Within ML-r2SCAN+rVV10 with HSE06 band edges, BaZrN2(001)/Si(100), lattice match 3 is found to have a valence offset (film less substrate) of -0.60 eV.
amorphous La82Si18 oxide was studied in ML-r2SCAN meta-GGA (remark: a learned potential made the glass), where its formation energy equals -3.47 eV/atom.